Approximate values: calculated results with some random noise added.

Estimated binding energy Eb (positive = bound) for neutral defects for a defect pair of a F substitutional on O and a Li substitutional on Mg (F_{O}–Li_{Mg}) in MgO (approximate hybrid DFT (HSE06)): 6.97 eV.
Going by approximate HSE06 + spin-orbit coupling, the Ev(Si₀.₉₀₆₂₅Sn₀.₀₉₃₇₅) - Ev(Si₀.₅₉₃₇₅Ge₀.₃₇₅Sn₀.₀₃₁₂₅) for the Si₀.₉₀₆₂₅Sn₀.₀₉₃₇₅–Si₀.₅₉₃₇₅Ge₀.₃₇₅Sn₀.₀₃₁₂₅ heterointerface, coherently strained to (001)-oriented Ge should be -0.08 eV.
For phosphorene monolayer contacted by Al(100), the approximate r2SCAN+rVV10 rigid work of separation is about 0.3 J m-2.
At the approximate hybrid DFT (HSE06) level, the migration barrier within the (0 1 0) plane for Zr migration by the vacancy mechanism in HfO2 (Pca21, polar orthorhombic, on Hf's site, paired with a vacancy of Hf, charge -4) (remark: The r2SCAN search in 96 sites also met a path whose top is at only about 2.3 eV) is about 3.0 eV.
The work of interfacial separation obtained with approximate r2SCAN+rVV10 for MnSb(101̄0) on GdScO₃(001) (remark: this method failed a lab check: work of separation) is 1.40 J m-2.
Using approximate hybrid DFT (HSE06), we find that the metastable (−/0) CTL above the VBM for a defect pair of a Ge substitutional on Ga and a Ga-site vacancy (Ge_{Ga}–V_{Ga}) in monoclinic Ga₂O₃ is about 1.28 eV.
With approximate HSE06 + spin-orbit coupling, the Ev(InAs₀.₉₃₇₅P₀.₀₆₂₅) - Ev(In₀.₀₆₂₅Ga₀.₉₃₇₅Sb) for the InAs₀.₉₃₇₅P₀.₀₆₂₅–In₀.₀₆₂₅Ga₀.₉₃₇₅Sb heterointerface, coherently strained to (001)-oriented GaSb is -0.68 eV.
